tetragonal KNaLaNbO5 (P4/nmm, tetragonal), tungsten atom occupying a niobium lattice site (W_Nb) by ML-r2SCAN with HSE06 band edges (remark: further charges may be stable) → transition level above valence band (0/-1) 4.90 eV
vanadium ditelluride contact to palladium disulfide monolayer by ML-r2SCAN+rVV10 → unrelaxed work of separation 0.29 J/m²
a-Si0.5Al0.26Ba0.24O1.11N0.35 by ML-r2SCAN (remark: a learned potential made the glass) → static dielectric constant 9.1
triclinic TaVSi (P1, triclinic), (112) surface plane by ML-r2SCAN → work function 4.32 eV
ruthenium diphosphide (010)/cubic lanthanum aluminate (110) by ML-r2SCAN+rVV10 (remark: this method failed a lab check) → work of separation 1.19 J/m²
monoclinic PtPdP (P2_1, monoclinic) by ML-HSE06 → predicted band gap 0.00 eV
tetragonal LaRhAl6 (P4/mmm, tetragonal), (101) surface plane by ML-RPBE → adsorption energy of H by RPBE -0.41 eV
strontium disulfide (112)/aluminum niobate (001) heterojunction by ML-r2SCAN+rVV10 with HSE06 band edges → valence offset (film less substrate) 3.81 eV
rhombohedral BaPdCuGa2 (R3m, rhombohedral) by ML-r2SCAN → shear modulus 22.1 GPa
tantalum diboride (10-11)/CdZnTe2(100) [zincblende (110)] by ML-r2SCAN+rVV10 (remark: this method failed a lab check) → work of separation 0.79 J/m²
hexagonal Y10In3Sn3 (P-62m, hexagonal), (20-21) surface plane by ML-r2SCAN → work function 3.59 eV
orthorhombic Li2Sc2SnIrO10 (Pmc2_1, orthorhombic) by ML-r2SCAN → bulk modulus 122 GPa
hafnium(0001) contact to molybdenum diselenide monolayer by ML-r2SCAN+rVV10 → unrelaxed work of separation 2.11 J/m²
orthorhombic Ti5La3CoO (C222_1, orthorhombic), (102) surface plane by ML-PBEsol → surface energy 1.30 J/m²
orthorhombic Be2Te7Cl6 (Pnnm, orthorhombic), sulfur atom occupying a chlorine lattice site (S_Cl) by ML-HSE06 (remark: further charges may be stable) → transition level above valence band (+1/0) 0.37 eV
hexagonal LuIr3Sn2 (P6mm, hexagonal) by ML-r2SCAN, quasi-harmonic to first order → mean linear thermal expansion at 300 K by r2SCAN 8.6 10⁻⁶/K
NdFe2B2 (I4/mmm), B migration by the interstitial mechanism, path: the easiest by ML-r2SCAN on a learned potential's paths → migration barrier 1.77 eV
AlGaAs2(110)/MgCu2 interface by ML-r2SCAN → interface energy 0.59 J/m²
monoclinic Sr2TiO4 (P2_1/c, monoclinic), lanthanum atom occupying a strontium lattice site (La_Sr) by ML-r2SCAN with HSE06 band edges (remark: further charges may be stable) → transition level above valence band (+1/0) 4.79 eV
CuZn2InSe4 (Aem2) by ML-r2SCAN+rVV10 → bulk modulus 66 GPa
a-Sc2O3–Ta2O5 (74 mol% Sc2O3, 26 mol% Ta2O5) by ML-HSE06 (remark: a learned potential made the glass) → predicted gap with tail states 4.92 eV
Cu3Au(111)/wolframite-type indium tantalate (−111) by ML-r2SCAN+rVV10 (remark: this method failed a lab check) → work of separation 1.06 J/m²
orthorhombic Hf9Ti8In3Pb6 (Pmmn, orthorhombic) by ML-r2SCAN → predicted band gap 0.00 eV
a-Ta2O5–SiO2 (73.9 mol% Ta2O5, 26.1 mol% SiO2) by ML-r2SCAN (remark: a learned potential made the glass) → static dielectric constant 15.4
monoclinic AgInSeS (Cc, monoclinic), fluorine atom occupying a selenium lattice site (F_Se), Δμ at the growth limit of lowest defect ΔH_f by ML-r2SCAN+rVV10 with HSE06 band edges (remark: further charges may be stable) → formation energy with Fermi level in mid gap 1.10 eV
a-La0.6Sc0.4O1.5/gallium antimonide heterojunction by ML-r2SCAN with hybrid band edges (remark: a learned potential made the glass; this method failed a lab check) → electron barrier 2.32 eV
tetragonal AgCuHgSnS4 (I-4, tetragonal) by ML-HSE06 with spin–orbit coupling → hole mass 0.88 m_e
strontium germanate–Sr0.5Pb0.5TiO3 heterointerface, strained to Ba0.5Sr0.5Sn0.25Ge0.75O3 (001) by an ML model of a dielectric-dependent hybrid with spin–orbit coupling (remark: this method failed a lab check) → electron barrier from the first layer into the second 1.20 eV
aluminum nitride (000-1)/VPd2 interface by ML-r2SCAN → interface energy 2.08 J/m²
Li2MgSnSe4 (I-4), Cd on Mg's site, in the growth that favours it most by ML-r2SCAN+rVV10 with HSE06 band edges (remark: further charges may be stable) → formation energy with Fermi level in mid gap -0.03 eV
monoclinic Yb(NO3)3 (P2_1/c, monoclinic) by ML-r2SCAN → electronic permittivity by r2SCAN 2.82
bilayer Mg(OH)2 by ML-r2SCAN+rVV10 (remark: this method failed a lab check) → work of separation 0.553 J/m²